Surrogate-model predictions

## polar orthorhombic HfO2, As on Hf's site next to Y on Hf's site
ML-predicted HSE06 results
remark: shallow levels aren't counted
charge transition level (+1/0) below the conduction band minimum: 5.5 eV